crystal & functional & remark & work of separation [J/m²] \\
\hline
film of rhombohedral Al2O3(0001) on BaZrO3(100) & ML-r2SCAN+rVV10 & this method failed a lab check & 2.28 \\
film of InSe(0001) [P-6m2] on TbPO4(100) & ML-r2SCAN+rVV10 & this method failed a lab check & 0.30 \\
film of KI(100) on ZnSnSb2(110) & ML-r2SCAN+rVV10 & this method failed a lab check & 0.21 \\
film of Y2SiO5(11-1) on ScPdSb(110) & ML-r2SCAN+rVV10 & this method failed a lab check & 1.26 \\
film of AuSn4(010) on BaSe3(001) & ML-r2SCAN+rVV10 & this method failed a lab check & 0.65 \\
film of Xe(100) on rhombohedral CuAlO2(01-12) & ML-r2SCAN+rVV10 & this method failed a lab check & 0.22 \\
film of Ge(110) on BAs(110) & ML-r2SCAN+rVV10 & this method failed a lab check & 1.84 \\
film of IrO2(100) on Pd2B(010) & ML-r2SCAN+rVV10 & this method failed a lab check & 2.11 \\
Fm-3m LaS(100) on Fm-3m Fe3Al(100) & ML-r2SCAN+rVV10 & this method failed a lab check & 1.81 \\
film of SiSe2(010) on Ga2AsP(100) [zincblende (110)] & ML-r2SCAN+rVV10 & this method failed a lab check & 0.22 \\
P4/mmm TiAl(001) on Pm-3m MgAg(110) & ML-r2SCAN+rVV10 & this method failed a lab check & 3.01 \\
film of Ca4Sb2O(001) on ScVO4(100) & ML-r2SCAN+rVV10 & this method failed a lab check & 0.74 \\